Estimated by a model fitted to DFT

Within ML-estimated r2SCAN+rVV10, P63/mmc La(0001) on R-3m RbPrSe2(0001) (remark: this method failed a lab check: work of separation) is found to have a work of separation of 0.4 J m⁻².
Within ML-estimated r2SCAN+rVV10, Ti3AlC(100) on top of calcium hexafluoroplatinate (11-20) (remark: this method failed a lab check: work of separation) is found to have a work of separation of 3.8 J m⁻².
titanium digermanide (111) on top of scandium tantalate (110) was studied in ML-estimated r2SCAN+rVV10 (remark: this method failed a lab check: work of separation), where its work of separation equals 0.6 J m⁻².
Within ML-estimated r2SCAN+rVV10, tantalum diboride (10-11) on top of LaPd3(110) is found to have a work of separation of 3 J m⁻².
Within ML-estimated r2SCAN+rVV10, palladium(111) on top of Bi2GeTe4(0001) (remark: this method failed a lab check: work of separation) is found to have a work of separation of 1.6 J m⁻².
Within ML-estimated r2SCAN+rVV10, sodium(100) on top of palladium silicide (11-21) is found to have a work of separation of 1.4 J m⁻².
Within ML-estimated r2SCAN+rVV10, Pm-3m Ni3Ge(110) on F-43m AlAs(110) (remark: this method failed a lab check: work of separation) is found to have a work of separation of 2.8 J m⁻².
Within ML-estimated r2SCAN+rVV10, Ca4Sb2O(001) on top of magnesium tantalate (100) is found to have a work of separation of 0.9 J m⁻².
NdCd(111) on top of ditantalum nitride (0001) was studied in ML-estimated r2SCAN+rVV10, where its work of separation equals 3.5 J m⁻².
cuprous oxide (111) on top of Al5C3N(0001) was studied in ML-estimated r2SCAN+rVV10, where its work of separation equals 1.3 J m⁻².
Within ML-estimated r2SCAN+rVV10, hafnium dodecaboride (110) on top of niobium-tin(110) is found to have a work of separation of 6.1 J m⁻².
titanium disilicide (001) (Fddd) on top of zirconium nitride (100) was studied in ML-estimated r2SCAN+rVV10, where its work of separation equals 2.2 J m⁻².